Estimates, from a fitted model

Columns: ML-estimated atomic volume [Å³]; ML-estimated formation enthalpy [eV/atom]
Cs2ZnKC5O5N5 = 18.08 -1.0
KSi2AgSe5 = 26.6 -0.70
Ag2Ti2P2Te11 = 28.8 -0.30
TlBiP2Se7 = 27.2 -0.25
RbNdSiS4 = 26.1 -1.7
V4GaC3 = 10.55 -0.56
Cu10Hg2Ta4S13 = 20.1 -0.64
Pr0.4Tl0.6Yb = 31.3 -0.42
Cs2FeH2OF5 = 16.52 -2.3
K2Ni2Be3F12 = 12.55 -3.1
Na2CdH8Se2O12 = 11.08 -1.2
Ca2CoMoO6 = 11.54 -2.5
B6Mg4O13 = 8.93 -2.9
Br4N4O5Rb18 = 31.0 -1.1
Li9PBBr3O3 = 15.38 -1.8
RbPtTe = 31.0 -0.67
PO2F = 14.11 -2.4
Zn2PH3O6 = 10.24 -1.8
Rb2HfCl6 (#225) = 29.1 -2.3
La0.375Li0.375Ba0.25Sn0.05Ti0.95O3 = 11.77 -3.3
Sr0.9955Pr0.003Si0.05Zr0.95O3 = 13.67 -3.7
InI3Cl6 = 33.0 -0.63
GaRhTeO6 = 10.59 -1.4
TeSI4 = 39.0 -0.03